Sb solute in Ru at 600 K by ML-r2SCAN meta-GGA => grain boundary segregation free energy -0.78 eV
nickel(001)/B-terminated scandium diboride (0001) interface by ML-r2SCAN+rVV10 (remark: this method failed a lab check) => separation work 5.80 J m⁻²
CaHgP2WO10 (space group P-1) by ML-HSE06 hybrid DFT => estimated band-gap energy 3.96 eV
Mg2Zn4S7 (space group R3m, rhombohedral), temperature: 300 by ML-r2SCAN meta-GGA => isotopically pure average lattice thermal conductivity at 300 K (r2SCAN, BTE) 9.0 W/(m·K)
Pd5CuSb (space group P4/mmm, tetragonal) by ML-r2SCAN meta-GGA (remark: without LO-TO splitting) => highest optical phonon frequency at Γ 219 cm⁻¹
glassy Al0.94Bi0.06O1.5 by ML-r2SCAN meta-GGA (remark: a learned potential made the glass) => static relative permittivity εr 9.4
BaUCuTe3 (space group Cmcm), (031) surface, from the bulk band edges by ML-HSE06 hybrid DFT => ionization energy 4.45 eV
ruthenium(0001)/bismuth telluride monolayer by ML-r2SCAN+rVV10 => rigid work of separation 1.90 J m⁻²
Hg3TeO6 (space group R-3) by ML-r2SCAN meta-GGA => bulk modulus K 99 GPa
Bi(0001) on LaAlO3(11−20) (rhombohedral perovskite structure) by ML-r2SCAN+rVV10 with HSE06 band edges => electron barrier height 1.85 eV
zirconia with a crystalline Hf3TiC4 metal gate by ML-r2SCAN meta-GGA (remark: a learned potential made the glass; this method failed a lab check) => effective metal work function 4.57 eV
BaV2O5 (space group Pmmn, orthorhombic) by ML-r2SCAN+U => electron effective mass 5.3 mₑ